Neural-network predictions

Pt2 Sr1 Ti1 Zn1 (space group I4̄m2, no. 119) was studied in ML-DFT (r2SCAN), where its predicted band gap equals 0.00 eV. Within ML-r2SCAN+U, Ir1 O6 Rh1 W1 (space group P321, no. 150) is found to have a predicted band gap of 0.98 eV. Y2CH2 (space group P-3m1) was studied in ML-DFT (r2SCAN), where its predicted band gap equals 0.00 eV. Bi1 Ir1 O6 Rb2 (space group Fm3̄m, no. 225) was studied in ML-DFT (r2SCAN), where its predicted band gap equals 0.00 eV.